# Neural-network predictions for materials that may not exist (not simulated directly)

NiSbF5 in P-1 / ML-r2SCAN+U / predicted VBM–CBM gap 4.3 eV
triclinic Co₄RbSe₁₆Sn₅Zn in P1̄, triclinic / ML-r²SCAN / predicted VBM–CBM gap 0.0 eV
Hf2Mg4Fe5Sn5 in I4/mmm / ML-r²SCAN / predicted VBM–CBM gap 0.0 eV
orthorhombic Ga₅Rh₆Si in Immm, orthorhombic / ML-r²SCAN / predicted VBM–CBM gap 0.0 eV
orthorhombic AgLi₂N₇O₄Zr₂ in P2₁2₁2₁, orthorhombic / ML-r2SCAN+rVV10 / predicted VBM–CBM gap 2.3 eV
Li8AtIBr6 in Pc / ML-r2SCAN+rVV10 / predicted VBM–CBM gap 4.5 eV
orthorhombic AcO₆PaTh in Imm2, orthorhombic / ML-r²SCAN / predicted VBM–CBM gap 3.3 eV
triclinic AgTe₆W₄ in P1, triclinic / ML-r²SCAN / predicted VBM–CBM gap 0.0 eV
cubic BiLa₂Rb₃S₆ in P4̄3m, cubic / ML-r2SCANh / predicted VBM–CBM gap 3.5 eV
rhombohedral LaMgS₂ in R3m, rhombohedral / ML-r²SCAN / predicted VBM–CBM gap 0.0 eV
Y2ScRh in Imm2 / ML-r²SCAN / predicted VBM–CBM gap 0.0 eV
LiAsSeO6 in P312 / ML-r²SCAN / predicted VBM–CBM gap 3.3 eV